Surrogate-model predictions

ML-predicted HSE06 predicts that the first-neighbour pair formed by Te at a site normally held by O and the Mo-on-Al substitution in θ-Al2O3 (remark: shallow levels aren't counted) has a transition level above valence band (+1/0) of 3.82 eV.
estimated HSE06 predicts that an extra K atom between lattice sites and the C interstitial on neighbouring sites in alpha-quartz SiO2 [P3221] (remark: shallow levels aren't counted) has a transition level above valence band (+2/+1) of 2.3 eV.
estimated HSE06 predicts that the Zr_B-Fe_i pair in hexagonal BN (remark: shallow levels aren't counted) has a ε(+2/+1) above the valence band maximum of 1.93 eV.
ML-estimated HSE06 gives the Ge_Si-S_Si pair in 4H-SiC (remark: shallow levels aren't counted) a thermodynamic +1/0 level above the valence band of 2.33 eV.